Estimates, from a fitted model

# ML-estimated bandgap [electron-volts]; ML-estimated shear modulus [GPa]; ML-estimated characteristic Debye temperature [K]; ML-estimated ΔH_f [eV atom⁻¹]
Cl₂Cr₀.₉₅Pd₀.₀₅ 2.94, 10, 210, -1.34
Li1.98K0.02AgBiBr6 2.37, 7.9, 140, -1.07
MoSm₂O₅ 0.88, 67, 430, -3.19
Hg₃S₂Te 0.47, 15, 150, -0.20
Pb₂CsI₂Br₃ 3.13, 6.9, 100, -1.11
KCdBrO 3.44, 17, 220, -1.57
Ba₀.₀₈Sr₀.₉₂FeO₂ 1.73, 57, 390, -2.30
Ag₂CaS₂ 2.17, 26, 250, -1.03